Machine-learning estimates, not calculations

estimated r²SCAN gives Cr migration by the interstitial mechanism in Al2O3 [R-3c] (corundum, charge +2) a migration barrier of 3.82 eV.